# ML estimates for materials that may not exist

* Ra2TmYSe5 (Cmc21): ML-r²SCAN+rVV10 ΔHf -2.28 eV/atom
* Mg2MnAu8 (C2/m, monoclinic): ML-r2SCAN ΔHf -0.34 eV/atom